monoclinic Y2Be2NiSi2O10 (space group No. 14)
functional: ML-r²SCAN+U shifted to the HSE06 gap
birefringence at 589 nm: 0.03

tetragonal Mg2CdZnS4 (space group No. 121)
functional: ML-HSE06
density: 3.2 g/cm³

U2Co3Al9 (space group Cmcm)
functional: ML-r²SCAN
states at the Fermi level: 0.39 per eV per atom

orthorhombic Ba2IrPtSi2 (space group No. 36)
functional: ML-r²SCAN
magnetisation: 0.02 T

Cs4ZrAg2PtS6 (space group P-1)
functional: ML-r²SCAN with spin–orbit coupling
r2SCAN gap with the coupling: 1.7 eV

Bi2SbSe4 (space group C2/m)
functional: ML-r²SCAN+rVV10
interband ε2 (5 eV): 6.0

cubic Sr2AgNiO6 (space group No. 225)
functional: ML-r²SCAN
spin polarisation of current: 37 %

monoclinic C2H4CdIN5 (space group No. 14)
functional: ML-HSE06
estimated least direct gap: 4.6 eV